{"formula": "tetragonal BaTiO3(100)/SnO2(100) junction", "xc": "ML-r2SCAN+rVV10 with HSE06 band edges", "VBO (film − the substrate) [eV]": 0.86}
{"formula": "Cu2H21C12S9", "sg": "Pbca", "xc": "ML-r2SCAN", "electronic contribution to the dielectric constant from r2SCAN": 3.97}
{"formula": "PuZr3GaTe6", "sg": "Pmc21", "xc": "ML-r2SCAN+rVV10", "ΔEf [eV/atom]": -1.02}
{"formula": "RbZnGaI6", "sg": "C2", "xc": "ML-r2SCAN+U", "estimated energy gap [eV]": 2.84}